Estimates, from a fitted model

The ML-estimated Debye temperature θ_D of LiCeC2 lies near 370 K.
> what's the room-temperature ML-estimated Debye θ of FePtSe4?
235 K
# ML-estimated Debye temperature of Bi1.87PdPb0.13: 160 K
Yb3Al5Ni6 datasheet
ML-estimated Debye characteristic temperature (typ.): 360 K
Students should remember that Ca3Fe2O6 has an ML-estimated θ_D of 450 K.
"Pb1.73Bi0.27Pd","ML-estimated Debye temperature","169 kelvins"
NiScS is described by an ML-estimated characteristic Debye temperature of 326 K.
In what follows, the ML-estimated Debye temperature of Ru0.89Pt0.032Os0.048Ir0.03As2 is taken as 475 K.